Estimated by a model fitted to DFT

According to ML-estimated r2SCAN+rVV10, tetragonal MoSi₂ (001) on tetragonal CuAu (001) has a separation work of 3.68 J/m2.

According to ML-estimated r2SCAN+rVV10, cubic NiMnSb (111) on fcc Cu (110) has a separation work of 3.33 J/m2.

According to ML-estimated r2SCAN+rVV10, monoclinic Ga₂O₃ (100) on rocksaline MgMoN₂ (10-12) has a separation work of 1.18 J/m2.

According to ML-estimated r2SCAN+rVV10, δ-Ni₂Si (100) on cubic Si (110) (remark: this method failed a lab check: work of separation) has a separation work of 3.57 J/m2.

At the ML-estimated r2SCAN+rVV10 level, bcc Na (100) on tetragonal Zr₂Si (211) shows a separation work of 1.06 J/m2.

At the ML-estimated r2SCAN+rVV10 level, marcasite-type CuSe₂ (010) on chalcopyrite AgGaTe₂ (110) (remark: this method failed a lab check: work of separation) shows a separation work of 0.27 J/m2.

According to ML-estimated r2SCAN+rVV10, hexagonal NbSi₂ (0001) on hexagonal Zr (0001) has a separation work of 4.18 J/m2.

At the ML-estimated r2SCAN+rVV10 level, tetragonal NbAs (001) on β-Mo₂N (101) shows a separation work of 4.73 J/m2.

At the ML-estimated r2SCAN+rVV10 level, cubic AgBr (100) on cubic ScN (100) shows a separation work of 0.66 J/m2.

At the ML-estimated r2SCAN+rVV10 level, R-3m Bi(0001) on Fm-3m CaF2(111) (remark: this method failed a lab check: work of separation) shows a separation work of 0.24 J/m2.

According to ML-estimated r2SCAN+rVV10, C2221 Y3TaO7(100) on Ama2 Sr2SnS4(100) has a separation work of 1.32 J/m2.

According to ML-estimated r2SCAN+rVV10, cubic LaMg (111) on hexagonal NbAu₂ (10-10) has a separation work of 3.7 J/m2.